Estimates for ideal, clean interfaces

Within ML-r2SCAN+rVV10, a hexagonal Hf2S (0001)/tetragonal V3B2 (100) junction is found to have a work of separation of 4.55 J/m².
a pyrite-type PdAs2 (100)/cubic ZnS (100) junction was studied in ML-r2SCAN+rVV10 (remark: this method failed a lab check: work of separation), where its work of separation equals 0.64 J/m².
Within ML-r2SCAN+rVV10, a tetragonal Cu2ZnSnSe4 (100)/tetragonal BaTiO3 (100) junction is found to have a work of separation of 0.42 J/m².
an orthorhombic LaScO3 (111)/perovskite LaLuO3 (100) junction was studied in ML-r2SCAN+rVV10, where its work of separation equals 1.4 J/m².
Within ML-r2SCAN+rVV10, a tetragonal Sn (101)/tetragonal ZrAl3 (001) junction is found to have a work of separation of 1.86 J/m².
a fcc Pd (110)/orthorhombic ScSi (010) junction was studied in ML-r2SCAN+rVV10, where its work of separation equals 4.81 J/m².
Within ML-r2SCAN+rVV10, a hexagonal YGa2 (0001)/cubic Rb2PbCl6 (111) junction (remark: this method failed a lab check: work of separation) is found to have a work of separation of 3.49 J/m².
Within ML-r2SCAN+rVV10, a cubic MgAu (100)/TaN (11-20) (P-6m2) junction is found to have a work of separation of 2.5 J/m².